Output of a DFT surrogate for possibly hypothetical materials.

[ML-r²SCAN] amorphous As oxynitride with 32% N (remark: a learned potential made the glass): predicted electronic gap counting tail states = 2.4 eV
[ML-r²SCAN] amorphous Si0.49La0.33Ti0.11Sr0.07O1.76 (remark: a learned potential made the glass): predicted electronic gap counting tail states = 3.6 eV